Machine-learning estimates, not calculations

## NbGe2 (10-10) [P6222]/SrCO3 (101) [Pnma] interface
ML-estimated r2SCAN+rVV10 results
remark: this method failed a lab check: work of separation
work of interfacial separation: 0.83 J/m²

## Ca2PI (10-14) [R-3m]/AlAs (110) [F-43m] interface
ML-estimated r2SCAN+rVV10 results
work of interfacial separation: 0.58 J/m²

## Fm-3m Co(111) on P63/mcm Sc5Si3(0001)
ML-estimated r2SCAN+rVV10 results
work of interfacial separation: 3.41 J/m²

## Pm-3m TmTl(111) on P-3m1 TiTe2(0001)
ML-estimated r2SCAN+rVV10 results
work of interfacial separation: 1.47 J/m²

## Zr-ended SrZrO3 (101) (orthorhombic perovskite type)–Ca (111) interface
ML-estimated r2SCAN+rVV10 results
remark: this method failed a lab check: a work of adhesion's change between two substrates
work of separation (WoS): 1.2 J/m²

## MgAs4 (101) [P41212]/KCuO2 (010) [Cmcm] interface
ML-estimated r2SCAN+rVV10 results
work of interfacial separation: 0.76 J/m²

## Rb2TeCl6 (100) [Fm-3m]/Sb2Te3 (0001) [R-3m] interface
ML-estimated r2SCAN+rVV10 results
work of interfacial separation: 0.15 J/m²

## BaAl2O4 (10-10) [P6322]/BeO (10-10) [P63mc] interface
ML-estimated r2SCAN+rVV10 results
work of interfacial separation: 1.59 J/m²